Estimated by a model fitted to DFT

Crystal  Theory  Remark  Ideal work of separation [J/m2]
I4/m Nb5Se4 (100) on F-43m AlAs (110)  ML-estimated r2SCAN+rVV10  this method failed a lab check: work of separation  0.38
Im-3m W (110) on Pnma Nb2C (011)  ML-estimated r2SCAN+rVV10  -  3.77